compound  space group  method  result
Sn2ClF3  P213, cubic  ML-DFT-r2SCAN  Poisson coefficient 0.287
Ti3NbZn2  P4/mmm  ML-DFT-r2SCAN  mass per unit volume 6.29 g/cm³
La4MgZn2Ir  R-3m, rhombohedral  ML-DFT-r2SCAN  free-carrier plasma energy without interband screening 3.12 eV
Cu8Pa2Ga  C2/m, monoclinic  ML-DFT-r2SCAN  interband imaginary permittivity ε″ at 3 eV 12.6